According to ML-r2SCAN+rVV10, tetragonal AlGaAs2(001) [zincblende (100)] covered by delafossite PtCoO2(0001) (remark: this method failed a lab check) has a work of separation (WoS) of 3.66 J m-2.
At the ML-r2SCAN+rVV10 level, SiC(100) [F-43m] covered by β-Ba2TiO4(001) (remark: this method failed a lab check) shows a work of separation (WoS) of 2.00 J m-2.
According to ML-r2SCAN+rVV10, tetragonal TmOI(001) covered by L12 HfIr3(100), lattice match 2 (remark: this method failed a lab check) has a work of separation (WoS) of 0.69 J m-2.
According to ML-r2SCAN+rVV10, Pa-3 ZnSe2(100) on Pnma Sr3GeO(100) (remark: this method failed a lab check) has a work of separation (WoS) of 1.75 J m-2.
At the ML-r2SCAN+rVV10 level, hexagonal PrBr3(10-10) covered by hexagonal ZrNi3(0001) (remark: this method failed a lab check) shows a work of separation (WoS) of 0.64 J m-2.
At the ML-r2SCAN+rVV10 level, P63/mmc AuSn(10-10) on F-43m InP(100) (remark: this method failed a lab check) shows a work of separation (WoS) of 1.33 J m-2.
At the ML-r2SCAN+rVV10 level, rhombohedral BaTiO3(11-20) covered by rock-salt NaI(100) (remark: this method failed a lab check) shows a work of separation (WoS) of 0.52 J m-2.
According to ML-r2SCAN+rVV10, cubic K2O(111) covered by cubic RuAl(110) (remark: this method failed a lab check) has a work of separation (WoS) of 0.55 J m-2.
According to ML-r2SCAN+rVV10, hexagonal Sc5Ge3(10-10) covered by α-MoGe2(100), lattice match 2 (remark: this method failed a lab check) has a work of separation (WoS) of 3.14 J m-2.
At the ML-r2SCAN+rVV10 level, cubic GaN(100) covered by tetragonal MnIr(112) (remark: this method failed a lab check) shows a work of separation (WoS) of 4.19 J m-2.
According to ML-r2SCAN+rVV10, rhombohedral AlF3(10-11) covered by tetragonal Ta3B2(100) (remark: this method failed a lab check) has a work of separation (WoS) of 1.40 J m-2.
At the ML-r2SCAN+rVV10 level, F-43m InP(111)B on I41/amd TbAsO4(100) (remark: this method failed a lab check) shows a work of separation (WoS) of 0.63 J m-2.
At the ML-r2SCAN+rVV10 level, P4/nmm SrTiN2(001) on P4/nmm BiOI(001) (remark: this method failed a lab check) shows a work of separation (WoS) of 0.39 J m-2.
At the ML-r2SCAN+rVV10 level, rhombohedral CaCO3(0001) covered by δ-NbN(100) (remark: this method failed a lab check) shows a work of separation (WoS) of 0.83 J m-2.
At the ML-r2SCAN+rVV10 level, Fm-3m ThP(100) on Fm-3m TaN(100) (remark: this method failed a lab check) shows a work of separation (WoS) of 1.71 J m-2.
According to ML-r2SCAN+rVV10, orthorhombic IrSi(101) covered by WC-type MoP(10-11) (remark: this method failed a lab check) has a work of separation (WoS) of 3.61 J m-2.
At the ML-r2SCAN+rVV10 level, Fm-3m K2O(111) on Pm-3m SrMg(100), fit 2 (remark: this method failed a lab check) shows a work of separation (WoS) of 0.37 J m-2.
At the ML-r2SCAN+rVV10 level, I41/amd Sn(100) on P6/mmm LaGa2(10-12), fit 4 (remark: this method failed a lab check) shows a work of separation (WoS) of 1.76 J m-2.
At the ML-r2SCAN+rVV10 level, cubic LiBr(100) covered by rhombohedral MgAl2Se4(0001) (remark: this method failed a lab check) shows a work of separation (WoS) of 0.20 J m-2.
At the ML-r2SCAN+rVV10 level, tetragonal ZnCN2(110) covered by orthorhombic PtGe(001) (remark: this method failed a lab check) shows a work of separation (WoS) of 0.67 J m-2.
According to ML-r2SCAN+rVV10, P63/mmc Zr(10-11) on Im-3m Na(100) (remark: this method failed a lab check) has a work of separation (WoS) of 1.16 J m-2.
According to ML-r2SCAN+rVV10, hexagonal Hf3Al3C5(0001) covered by hexagonal Pd2Si(0001) (remark: this method failed a lab check) has a work of separation (WoS) of 3.23 J m-2.
At the ML-r2SCAN+rVV10 level, monoclinic BiVO4(010) covered by CsCl-type HoHg(100) (remark: this method failed a lab check) shows a work of separation (WoS) of 3.86 J m-2.
According to ML-r2SCAN+rVV10, tetragonal FePt(100) covered by cubic InSb(110) (remark: this method failed a lab check) has a work of separation (WoS) of 2.44 J m-2.